| compound | symmetry | theory | electron-phonon resistivity at 300 K [μΩ·cm] |
|---|---|---|---|
| CaLa3In2 | P4/mmm | ML-r2SCAN meta-GGA | 98 |
| tetragonal Ag₃ZnS₄ | I4̄2m, No. 121 | ML-DFT (PBEsol) | 63 |
| Ti2Te4PdRh | R3m | ML-r2SCAN meta-GGA | 141 |
| orthorhombic NbWGa₂ | Amm2, No. 38 | ML-r2SCAN meta-GGA | 32.0 |
| YPt3 | Pm-3m | ML-PBEsol + SOC | 15.2 |
| ZrB | Cmcm | ML-PBEsol + SOC | 18.1 |
| hexagonal Ti₆Si₂B | P6̄2m, No. 189 | ML-r2SCAN meta-GGA | 26.5 |
| monoclinic Hf₅Zr₅TaTiC₅N₅ | C2/m, No. 12 | ML-r2SCAN meta-GGA | 25.6 |
| tetragonal InMgSn | I4/mmm, No. 139 | ML-r2SCAN meta-GGA | 12.3 |
| orthorhombic VZrAl₂ | Amm2, No. 38 | ML-r2SCAN meta-GGA | 50 |
| monoclinic Hf₆CN₅ | C2/m, No. 12 | ML-r2SCAN meta-GGA | 16.5 |
| tetragonal TaFe₄Mo₇N₂ | I4̄2m, No. 121 | ML-r2SCAN meta-GGA | 110 |
| hexagonal CaInC₂₀ | P6̄2m, No. 189 | ML-PBEsol + SOC | 7.5 |
| tetragonal Fe₁₃Co₃ | P4̄2₁m, No. 113 | ML-r2SCAN meta-GGA | 7.8 |
| orthorhombic Mn₃Ta₅ | Cmmm, No. 65 | ML-DFT (PBEsol) | 16.7 |
| tetragonal Pt₃CTe | I4/mmm, No. 139 | ML-r2SCAN meta-GGA | 24.6 |